Rough figures, taken from calculations and perturbed at random

approximate HSE06 predicts that the S–N complex (S_N–Nᵢ) in hexagonal gallium(III) nitride has a transition level above valence band (+1/0) of 1.67 eV.
approximate HSE06 gives the Mg–Mg complex (Mg_C–Mg_C) in cubic diamond (carbon) (remark: Mg_C–Mg_C(+2) is lower with its parts further apart; Mg_C–Mg_C(+2) may not be converged; a lower state of Mg_C–Mg_C(+2) may be missing) a transition level above valence band (+2/-2) of 1.44 eV.
approximate HSE06 predicts that the La–N complex (La_Zr–N_O) in monoclinic zirconium oxide (remark: the host may rearrange around La_Zr–N_O(+5); La_Zr–N_O(+5) may not be converged; the host may rearrange around La_Zr–N_O(+4)) has a transition level above valence band (+5/+4) of 1.23 eV.
approximate HSE06 predicts that N on O's site next to N on O's site in Cu2O [Pn-3m] has a binding energy (positive if they attract) (Fermi level at the conduction band's bottom) of -0.46 eV.
approximate HSE06 predicts that the Ge–Si complex (Ge_Ga–Si_Ga) in beta-gallia [C2/m] has a binding energy (positive if they attract) (Fermi level at the host's own trapped hole's level) of -0.49 eV.
approximate HSE06 predicts that the B–B complex (B_Si–B_Si) in zinc-blende Si₀.₅Ge₀.₅ (an ordered alloy) (remark: B_Si–B_Si(-2) can rearrange into a lower defect; B_Si(-1) can rearrange into a lower defect) has a binding energy (positive if they attract) (B_Si(-1) + B_Si(-1) → B_Si–B_Si(-2)) of -0.47 eV.
approximate HSE06 gives the Hf–Si complex (Hf_Ge–Si_Ge) in alpha-quartz germanium oxide a binding energy (positive if they attract) (between neutral defects) of 0.21 eV.
approximate HSE06 predicts that migration of the Au interstitial in α-quartz silicon dioxide (q=+1) has a migration barrier (along [0 0 1]) of 0.61 eV.
approximate HSE06 gives O on As's site next to Zn on Ga's site in zinc-blende GaAs [F-43m] a binding energy (positive if they attract) (O_As(+1) + Zn_Ga(-1) → O_As–Zn_Ga(0)) of 0.23 eV.
approximate r2SCAN gives Fe migration by the interstitial mechanism in Ge [Fd-3m] (diamond-cubic, charge +1, unpaired electrons: 3) (remark: The search reached its limit of time before it had tried every likely hop, so a lower path is likelier than usual) a migration barrier (in all three dimensions) of 0.66 eV.
approximate HSE06 predicts that migration of the Br interstitial in ordered crystalline indium gallium zinc oxide (q=+1) has a migration barrier (along [0 1 0]) of 1.04 eV.
approximate r2SCAN predicts that Co migration by the interstitial mechanism in HfZrO4 [Pc] (ordered ferroelectric, charge +3) (remark: At the highest saddle the closed shell isn't the lowest electronic state; If the spin changes on the way, to 2 unpaired electrons, the barrier in r2SCAN in the smaller cell could be as low as 3.18 eV; If the spin changes on the way, to 4 unpaired electrons, the barrier in r2SCAN could be as low as 2.86 eV; If the spin changes on the way, to 4 unpaired electrons, the barrier in HSE06 could be as low as 2.88 eV) has a migration barrier (along [1 0 0]) of 3.71 eV.